Values estimated by a neural network for known or invented materials.

orthorhombic MgZnSnO4 (space group Imma, orthorhombic), (110) surface by ML-r2SCAN meta-GGA -> CO adsorption energy (r2SCAN) -0.6 eV